Al4S (space group #87) by ML-HSE06+D3 => predicted electronic band gap 0.00 eV
F6SnSr2 (space group #64) by ML-hybrid DFT (HSE06) => predicted electronic band gap 5.06 eV
AlBiO6Ra2 (space group #225) by ML-hybrid DFT (HSE06) => predicted electronic band gap 0.82 eV
GeNH (space group R-3m) by ML-hybrid DFT (HSE06) => predicted electronic band gap 3.35 eV